Machine-learning estimates for real and hypothetical materials

When K3Ca2PaSe6 in Imm2, #44 is calculated with ML-r2SCAN+rVV10 shifted to the HSE06 gap, the double refraction at long wavelengths is 0.071.